Q: What does ML-r2SCAN+rVV10 give for orthorhombic Ag1 Cl1 H6 Mn3 N4 (Pnma, no. 62)?
A: The shear modulus is 18 GPa.

Q: What does ML-r2SCAN meta-GGA give for monoclinic Ga1 La2 N3 (C2/c, no. 15)?
A: The shear modulus is 64 GPa.